Estimated by a model fitted to DFT

- m-HfO2, single Sn atom replacing Hf as a nearest neighbour of an interstitial Na atom: surrogate HSE06 binding energy of the -1 complex 0.75 eV